These calculated values have been blurred a little, so none is exact.

For the (+1/+2) thermodynamic transition level above the valence band edge of the vacancy–iron complex (Va_O–Fe_Ti) in antiferrodistortive SrTiO₃ (remark: sensitive to the host's soft mode; the perfect host can distort, which the reference lacks), approximate r2SCAN yields 1.08 eV.
With the approximate r2SCAN+rVV10 with HSE06 band edges functional, the valence band offset ΔEv (positive if lower in the substrate) for R-3m SrCN2(01-12) on P4/nmm WO3(001) works out to about 1.24 eV.
The approximate HSE06 binding energy Eb (positive means attraction) for neutral defects for the nitrogen–nitrogen complex (N_O–N_O) in α-SnO (P4/nmm) is -0.3 eV.
In the approximate r2SCAN description of a crystalline Ta₃Ni/a-HfO₂ gate stack, with 4.5 O/nm² at the interface (remark: a learned potential made the glass), the ideal work of separation with unrelaxed surfaces is 3.61 J/m^2.
The entry for a TiPt₈ contact on GaN (0001) (remark: this method failed its lab check) records the approximate r2SCAN with HSE06 band edges EF − Ev at the interface as about 1.2 eV.
The short answer is that the approximate r2SCAN (VASP, relaxed) energy of segregation from the bulk for the Si/amorphous Ti₀.₅₀Si₀.₅₀ interface (sample 11) with S in place of Si at site 1 of layer 2 (neighboring atoms: 1 Ti and 4 Si) is about -1.4 eV.
In the case of an interstitial fluorine atom in GaN (remark: F_i can rearrange into a lower defect), the metastable (0/+1) thermodynamic transition level below the conduction band edge from approximate HSE06 is 2.31 eV.
For the zinc–aluminum complex (Zn_Si–Al_Si) in Si, approximate HSE06 gives the binding energy Eb (positive means attraction) for neutral defects as 1.5 eV.
For the potassium–indium complex (K_Sn–In_Sn) in α-SnO, approximate HSE06 gives the (-2/0) thermodynamic transition level above the valence band edge as -0.51 eV.
For the shift in the Schottky barrier for electrons for S for Si in the film (site 2, with 5 Ti and 2 Si as neighbours) at a contact of amorphous Ti0.50(Si,Ge)0.50 on Si0.5Ge0.5, sample 4, the approximate r2SCAN (VASP, relaxed) value is about 0.29 eV.
